Machine-learning estimates, not calculations

trigonal GeO2 (10-10) with a trigonal Sc2C (10-10) overlayer
functional: ML-estimated r²SCAN+rVV10
remark: this method failed a lab check: work of separation
work of separation W_sep: 3.64 J/m^2

Im-3m Fe(100) on P-1 Mg2V2O7(001)
functional: ML-estimated r²SCAN+rVV10
remark: this method failed a lab check: work of separation
work of separation W_sep: 1.44 J/m^2